Estimated by a model fitted to DFT

When the complex formed by a Be-on-Si substitution and interstitial Na in 4H-SiC (space group P63mc) is calculated with ML-DFT-HSE06 (remark: shallow levels aren't counted), the transition level above valence band (0/-1) is 0.55 eV.

When the complex formed by an In-on-Ti substitution and interstitial Cu in anatase TiO2 (space group I41/amd) is calculated with ML-DFT-HSE06, the binding energy (positive if they attract) (Fermi level at the conduction band's bottom) is 0.18 eV.

We ran ML-predicted DFT-HSE06 on the complex formed by an In-on-Al substitution and interstitial Ni in wurtzite AlN (space group P63mc) and found that its binding energy (positive if they attract) (between neutral defects) is 0.15 eV.

We ran estimated DFT-HSE06 on the complex formed by a C-on-Ge substitution and a Mo-on-Ge substitution in alpha-quartz GeO2 (space group P3121) and found that its binding energy (positive if they attract) (C_Ge(0) + Mo_Ge(+2) → C_Ge–Mo_Ge(+2)) is 0.69 eV.

We ran ML-DFT-HSE06 on the complex formed by a Mg-on-Ga substitution and a Ga-site vacancy in wurtzite GaN (space group P63mc) and found that its binding energy (positive if they attract) (Mg_Ga(-1) + v_Ga(-2) → Mg_Ga–v_Ga(-3)) is -0.62 eV.

When the complex formed by a Li-on-Al substitution and a Sn-on-Al substitution in corundum (Al2O3) is calculated with ML-DFT-HSE06, the binding energy (positive if they attract) (Li_Al(0) + Sn_Al(+1) → Li_Al–Sn_Al(+1)) is 0.45 eV.

We ran ML-DFT-HSE06 on the complex formed by a B-on-Si substitution and an O antisite on the N site in sinoite (Si2N2O) and found that its binding energy (positive if they attract) (Fermi level at the conduction band's bottom) is -1.35 eV.

When the complex formed by an Al-on-Mo substitution and a N-on-S substitution in 2H-MoS2 is calculated with ML-predicted DFT-HSE06 (remark: shallow levels aren't counted), the transition level above valence band (-2/-3) is 1.06 eV.

When Hf on Ga's site next to interstitial Cu in β-Ga2O3 (space group C2/m) is calculated with ML-estimated DFT-HSE06, the binding energy (positive if they attract) (Hf_Ga(+1) + Cu_i(+1) → Hf_Ga–Cu_i(+2)) is -0.28 eV.

When the complex formed by a La-on-In substitution and interstitial Cu in bixbyite In2O3 (space group Ia-3) is calculated with surrogate DFT-HSE06, the binding energy (positive if they attract) (La_In(+1) + Cu_i(+2) → La_In–Cu_i(+3)) is 0.02 eV.

We ran ML-predicted DFT-r2SCAN on Zr_{i} diffusion in bulk 2H-WSe2 (charge state +1) and found that its migration barrier is 1.73 eV.

When the complex formed by a N-on-O substitution and a Na-on-Si substitution in α-quartz SiO2 is calculated with surrogate DFT-HSE06, the binding energy (positive if they attract) (between neutral defects) is 3.61 eV.